According to ML-HSE06, orthorhombic RbLiBaF4 (rubidium lithium barium fluoride) (space group Cmcm) has a below-bandgap Fresnel reflectance of 0.0380.
At the ML-r²SCAN+U level, trigonal La2MgVO6 (lanthanum magnesium vanadium oxide) (space group P3) (300 K) shows a median group velocity of heat-carrying phonons of 3.17 km/s.
At the ML-r²SCAN+rVV10 with HSE06 band edges level, C incorporated on the Sb sublattice (C_Sb) in chalcopyrite MgGeSb2 (remark: further charges may be stable) shows a (0/+1) donor level below the conduction band of 1.13 eV.
At the ML-r²SCAN+rVV10 with HSE06 band edges level, Y on Pb's site in PbO (space group Pbcm) (in the growth that favours it most) (remark: further charges may be stable) shows a charge-state 0 formation energy (E_F at the VB maximum) of 2.47 eV.